Estimates, from a fitted model

# ML-estimated band gap [electron-volts]; ML-estimated enthalpy of formation from the elements [eV/atom]; ML-estimated volume per atom [Å³]
RbTmZnTe$_{3}$ = 1.7 -1.20 33.6
Zn0.94Cd0.06SnSb2 = 0.35 -0.10 31.1
H$_{5}$IO$_{2}$ = 4.8 -0.83 13.35
Tl$_{2}$Fe$_{3}$S$_{4}$O$_{17}$ = 2.4 -1.57 13.51
Ba$_{1.88}$Eu$_{0.12}$Zn$_{2}$ClF$_{7}$ = 6.3 -3.32 15.86
NbTiCl$_{7}$O = 2.7 -1.78 26.0
TiCu$_{2}$O$_{4}$ = 2.0 -1.87 10.76
SrYGeH = 0.72 -0.77 22.1
Tl$_{2}$AgSiSe$_{4}$ = 1.5 -0.41 26.7
NaSr2Li4P3 = 2.1 -0.96 20.3
LuS$_{6}$Cl$_{2}$ = 2.5 -0.85 25.6
Al$_{6}$Br$_{3.25}$I$_{0.75}$O$_{2}$ = 1.8 -1.37 22.8
K$_{4}$LiPrTiS$_{6}$ = 2.4 -1.67 26.6
Cd$_{0.97}$In$_{0.03}$C$_{2}$N$_{4}$H$_{8}$S$_{2}$Cl$_{2}$ = 4.0 -0.32 13.35
Ag$_{0.01}$Na$_{1.99}$OsO$_{4}$ = 0.9 -1.54 12.13
C$_{24}$H$_{56}$SbCl$_{9}$N$_{4}$ = 4.0 -0.20 10.52
AgCd0.5Zn0.5InSe3 = 1.5 -0.56 26.6
Tm$_{2}$Ge$_{0.3}$S$_{2.7}$ = 2.0 -2.15 22.2
Tl$_{2}$Se$_{2.99}$O$_{0.01}$ = 1.1 -0.23 28.4
SmFeGe$_{1.8}$Si$_{0.2}$O$_{7}$ = 2.5 -2.42 12.23
Ag0.94Cu0.06AsSe2 = 1.2 -0.13 22.3
Ca$_{2}$AsS$_{0.05}$Cr$_{0.95}$O$_{6}$ = 2.7 -2.61 11.49
NdCdAgAs$_{2}$ = 0.59 -0.72 23.1
CsLi$_{3}$SnBi$_{4}$Te$_{9}$ = 0.21 -0.53 32.1
Ag$_{0.2}$Cu$_{3.8}$Hf$_{3}$S$_{14}$ = 1.6 -0.89 19.49
Zn$_{0.17}$Mn$_{0.83}$Ga$_{2}$Se$_{4}$ = 2.5 -0.79 24.7
tetragonal CeCa$_{0.01}$Mn$_{0.99}$PO (P4/nmm) = 0.65 -2.18 17.28
Na$_{0.53}$Rb$_{0.47}$RhSe$_{2}$ = 1.0 -0.79 22.0
Na$_{2}$CuCrS$_{3}$ = 1.4 -0.98 19.05
LaIn$_{2}$I$_{3}$Br$_{6}$ = 3.0 -1.26 36.7
Ga$_{1.8}$Cu$_{0.2}$S$_{2.9}$ = 2.6 -0.91 21.1
LiCdAsS$_{4}$ = 2.7 -0.62 22.8